Estimates for ideal, clean interfaces

According to estimated r2SCAN+rVV10, Pm-3m YbIn(110) on Pnnm PtGe2(101) has a work of separation of 2.2 J/m2.

At the estimated r2SCAN+rVV10 level, a Ga(010)/orthorhombic perovskite-type YAlO<sub>3</sub>(100) stack (remark: this method failed a lab check: a work of adhesion's change between two substrates) shows a work of separation of 0.9 J/m2.

At the estimated r2SCAN+rVV10 level, CuTe(001) [Pmmn] on a Ta<sub>2</sub>C(0001) [P-3m1] substrate shows a work of separation of 2 J/m2.

According to estimated r2SCAN+rVV10, a Rh(111)/TiO<sub>2</sub>(110) (brookite type) stack (remark: this method failed a lab check: a work of adhesion's change between two substrates) has a work of separation of 1.2 J/m2.